ML estimates for real and hypothetical materials (not calculations).

- BaPbCr2O5 [C2/m, No. 12], at 300 K: ML-r²SCAN+U heat capacity weighted anharmonic linewidth percent of frequency 2.68
- Hf3FeNi12 [P4/mmm, No. 123]: ML-DFT-r2SCAN resistivity times mean free path 39.4 ×10⁻¹⁶ Ω m²
- Rb3NaBr4 [Cmmm, No. 65]: ML-r²SCAN+rVV10 shifted to the HSE06 gap efficiency of an ideal solar cell 0.5 μm thick by direct absorption 0.0 %
- Y3IrSn2 [Pnma, No. 62]: ML-DFT-r2SCAN interband ε2 (2 eV) 16.2
- LaRh2 on a BP (110) substrate: ML-r²SCAN with HSE06 band edges (remark: this method failed a lab check) hole barrier 0.60 eV
- C10H32CaN6O16S2 [P-1]: ML-r²SCAN+U+rVV10 shifted to the HSE06 gap birefringence at long wavelengths 0.111
- Ba8NiGe2 [C2/m, No. 12]: ML-r²SCAN+rVV10 spin polarisation at Fermi level 14 %
- film of Cu3Au (111) on W5Si3 (101) (W5Si3 structure): ML-r²SCAN+rVV10 (remark: this method failed a lab check) contact angle 13 degrees
- La3ScGe3Ir9 [P-3m1, No. 164]: ML-DFT-r2SCAN colour CIELAB (L*) 79.4
- La2Ga4Ge5Pt8 [Pmmm, No. 47]: ML-DFT-r2SCAN resistivity times mean free path 24.2 ×10⁻¹⁶ Ω m²
- SrPd2Ga4 [P4_2/mnm, No. 136]: ML-DFT-r2SCAN plasmonic quality −ε1/ε2 at 633 nm 0.39
- YbIn (100)/Zn2SnO4 (011) [spinel (111)] interface: ML-r²SCAN+rVV10 with HSE06 band edges (remark: this method failed a lab check) hole barrier 3.15 eV